# Learned estimates of DFT results for possibly hypothetical materials

1. V36Au12C25 in P31m: ML-r2SCAN meta-GGA ħω_p (max) 3.0 eV
2. Al₅Zn₇Ca in Imm2: ML-r2SCAN meta-GGA ħω_p (max) 6.3 eV
3. Al₄W₅ in P6₃/mcm: ML-r2SCAN meta-GGA ħω_p (max) 3.9 eV
4. Mg₂Ag₅ in C2/c: ML-r2SCAN meta-GGA ħω_p (max) 7.4 eV
5. RhMgLaSi₂ in I4̄m2: ML-r2SCAN meta-GGA ħω_p (max) 3.7 eV
6. Rh₅PdAl₁₀La₃ in P422: ML-r2SCAN meta-GGA ħω_p (max) 3.7 eV
7. MoRh2 in Cmcm: ML-r2SCAN meta-GGA ħω_p (max) 6.2 eV
8. FeGa₄V₃P₄ in Cm: ML-r2SCAN meta-GGA ħω_p (max) 2.2 eV
9. FeNbAs in P4/nmm: ML-r2SCAN meta-GGA ħω_p (max) 2.5 eV
10. Pd₃Co in Imm2: ML-r2SCAN meta-GGA ħω_p (max) 6.1 eV
11. AsMgRu in P6̄2m: ML-r2SCAN meta-GGA ħω_p (max) 4.5 eV
12. Si9Tc20Ge6Mo5 in Imm2: ML-r2SCAN meta-GGA ħω_p (max) 3.5 eV
13. Al₆Fe₆Hf in Immm: ML-r2SCAN meta-GGA ħω_p (max) 4.1 eV
14. Ni₅MnGe₄ in P4/mmm: ML-r2SCAN meta-GGA ħω_p (max) 5.6 eV
15. CuRh₂Ga₂Y₅ in P4/mbm: ML-r2SCAN meta-GGA ħω_p (max) 3.2 eV
16. Y₈SbP₃Te₄ in R3̄m: ML-r2SCAN+rVV10 ħω_p (max) 3.7 eV